Output of a DFT surrogate for real and hypothetical materials (not first-principles results):

| crystal | theory | remark | threshold shift [V] |
|---|---|---|---|
| amorphous SiO2/HfO2 with an oxide layer of 75% Yb and 25% Dy | ML-r2SCAN meta-GGA | a learned potential made the glass; this method failed a lab check; the HfO2 is largely crystalline | -0.300 |
| a-SiO2/a-HfO2 heterostructure with a ternary oxide interlayer of 75 cation% P and 25 cation% Ce | ML-r2SCAN meta-GGA | a learned potential made the glass; this method failed a lab check; the HfO2 is largely crystalline | -0.635 |
| a-SiO2/a-HfO2 heterostructure with a ternary oxide interlayer of 75 cation% Yb and 25 cation% Tl | ML-r2SCAN meta-GGA | a learned potential made the glass; this method failed a lab check; the HfO2 is largely crystalline | -0.493 |
| a-SiO2/a-HfO2 heterostructure with a ternary oxide interlayer of 75 cation% Sc and 25 cation% V | ML-r2SCAN meta-GGA | a learned potential made the glass; this method failed a lab check; the HfO2 is largely crystalline | -0.151 |
| a-SiO2/a-HfO2 heterostructure with a ternary oxide interlayer of 50 cation% In and 50 cation% Ti | ML-r2SCAN meta-GGA | a learned potential made the glass; this method failed a lab check; the HfO2 is largely crystalline | -0.092 |
| a-SiO2/a-HfO2 heterostructure with a ternary oxide interlayer of 75 cation% Ti and 25 cation% Ca | ML-r2SCAN meta-GGA | a learned potential made the glass; this method failed a lab check; the HfO2 is largely crystalline | -0.266 |
| a-SiO2/a-HfO2 heterostructure with a ternary oxide interlayer of 50 cation% Ga and 50 cation% Ho | ML-r2SCAN meta-GGA | a learned potential made the glass; this method failed a lab check; the HfO2 is largely crystalline | -0.146 |
| a-SiO2/a-HfO2 heterostructure with a ternary oxide interlayer of 50 cation% Yb and 50 cation% Zr at a cation sheet density of 3.6×10¹⁴ cm⁻² | ML-r2SCAN meta-GGA | a learned potential made the glass; this method failed a lab check; the HfO2 is largely crystalline | -0.148 |
| amorphous SiO2–HfO2 dielectric stack whose radium oxide interlayer contains 3.6×10¹⁴ cations per square centimetre | ML-r2SCAN meta-GGA | a learned potential made the glass; this method failed a lab check; the HfO2 is largely crystalline | -1.120 |
| a-SiO2/a-HfO2 heterostructure with a ternary oxide interlayer of 75 cation% Na and 25 cation% Sm | ML-r2SCAN meta-GGA | a learned potential made the glass; this method failed a lab check; the HfO2 is largely crystalline | -1.364 |
| a-SiO2/a-HfO2 heterostructure with a ternary oxide interlayer of 75 cation% P and 25 cation% Pa | ML-r2SCAN meta-GGA | a learned potential made the glass; this method failed a lab check; the HfO2 is largely crystalline | -0.555 |
| a-SiO2/a-HfO2 heterostructure with a ternary oxide interlayer of 75 cation% Dy and 25 cation% Y | ML-r2SCAN meta-GGA | a learned potential made the glass; this method failed a lab check; the HfO2 is largely crystalline | -0.388 |
| a-SiO2/a-HfO2 heterostructure with a ternary oxide interlayer of 75 cation% Tb and 25 cation% Tl | ML-r2SCAN meta-GGA | a learned potential made the glass; this method failed a lab check; the HfO2 is largely crystalline | -0.610 |
| a-SiO2/a-HfO2 heterostructure with a ternary oxide interlayer of 75 cation% P and 25 cation% Po | ML-r2SCAN meta-GGA | a learned potential made the glass; this method failed a lab check; the HfO2 is largely crystalline | -1.000 |
| a-SiO2/a-HfO2 heterostructure with a ternary oxide interlayer of 75 cation% Ca and 25 cation% Po | ML-r2SCAN meta-GGA | a learned potential made the glass; this method failed a lab check; the HfO2 is largely crystalline | -0.982 |
| amorphous SiO2/HfO2 with an oxide layer of 50% Ba and 50% Ta | ML-r2SCAN meta-GGA | a learned potential made the glass; this method failed a lab check; the HfO2 is largely crystalline | -0.784 |
| a-SiO2/a-HfO2 heterostructure with a ternary oxide interlayer of 50 cation% Ga and 50 cation% Tl | ML-r2SCAN meta-GGA | a learned potential made the glass; this method failed a lab check; the HfO2 is largely crystalline | -0.747 |
| a-SiO2/a-HfO2 heterostructure with a ternary oxide interlayer of 75 cation% Gd and 25 cation% Ho | ML-r2SCAN meta-GGA | a learned potential made the glass; this method failed a lab check; the HfO2 is largely crystalline | -0.419 |
| amorphous SiO2/HfO2 with an oxide layer of 50% Gd and 50% Sm, at 3.6×10¹⁴ cations/cm² | ML-r2SCAN meta-GGA | a learned potential made the glass; this method failed a lab check; the HfO2 is largely crystalline | -0.475 |
| a-SiO2/a-HfO2 heterostructure with a ternary oxide interlayer of 50 cation% Ca and 50 cation% Dy | ML-r2SCAN meta-GGA | a learned potential made the glass; this method failed a lab check; the HfO2 is largely crystalline | -0.663 |
| amorphous SiO2–HfO2 dielectric stack whose vanadium oxide interlayer contains 3.6×10¹⁴ cations per square centimetre | ML-r2SCAN meta-GGA | a learned potential made the glass; this method failed a lab check; the HfO2 is largely crystalline | -0.233 |
| a-SiO2/a-HfO2 heterostructure with a ternary oxide interlayer of 50 cation% Sr and 50 cation% Ge | ML-r2SCAN meta-GGA | a learned potential made the glass; this method failed a lab check; the HfO2 is largely crystalline | -0.640 |
| a-SiO2/a-HfO2 heterostructure with a ternary oxide interlayer of 75 cation% P and 25 cation% Be | ML-r2SCAN meta-GGA | a learned potential made the glass; this method failed a lab check; the HfO2 is largely crystalline | -0.312 |
| amorphous SiO2/HfO2 with an oxide layer of 50% Pb and 50% Ho | ML-r2SCAN meta-GGA | a learned potential made the glass; this method failed a lab check; the HfO2 is largely crystalline | -0.651 |
| a-SiO2/a-HfO2 heterostructure with a ternary oxide interlayer of 75 cation% Sr and 25 cation% Dy | ML-r2SCAN meta-GGA | a learned potential made the glass; this method failed a lab check; the HfO2 is largely crystalline | -1.004 |
| a-SiO2/a-HfO2 heterostructure with a ternary oxide interlayer of 75 cation% Ca and 25 cation% Lu | ML-r2SCAN meta-GGA | a learned potential made the glass; this method failed a lab check; the HfO2 is largely crystalline | -0.737 |
| a-SiO2/a-HfO2 heterostructure with a ternary oxide interlayer of 50 cation% Sm and 50 cation% In | ML-r2SCAN meta-GGA | a learned potential made the glass; this method failed a lab check; the HfO2 is largely crystalline | -0.322 |
| a-SiO2/a-HfO2 heterostructure with a ternary oxide interlayer of 75 cation% Ca and 25 cation% Ga | ML-r2SCAN meta-GGA | a learned potential made the glass; this method failed a lab check; the HfO2 is largely crystalline | -0.661 |
| amorphous SiO2–HfO2 dielectric stack whose scandium oxide interlayer contains 3.6×10¹⁴ cations per square centimetre | ML-r2SCAN meta-GGA | a learned potential made the glass; this method failed a lab check; the HfO2 is largely crystalline | -0.118 |
| a-SiO2/a-HfO2 heterostructure with a ternary oxide interlayer of 75 cation% Sr and 25 cation% Hg | ML-r2SCAN meta-GGA | a learned potential made the glass; this method failed a lab check; the HfO2 is largely crystalline | -1.199 |
| a-SiO2/a-HfO2 heterostructure with a ternary oxide interlayer of 50 cation% Ba and 50 cation% Yb | ML-r2SCAN meta-GGA | a learned potential made the glass; this method failed a lab check; the HfO2 is largely crystalline | -0.917 |
| amorphous SiO2/HfO2 with an oxide layer of 50% Lu and 50% Mg | ML-r2SCAN meta-GGA | a learned potential made the glass; this method failed a lab check; the HfO2 is largely crystalline | -0.292 |